Estimated by a model fitted to DFT

We ran ML-estimated HSE06 on a N–Sc defect pair (N_i–Sc_Hf) in monoclinic HfO2 in P2_1/c and found that its pair binding energy for neutral defects (> 0 is attractive) is 2.57 eV.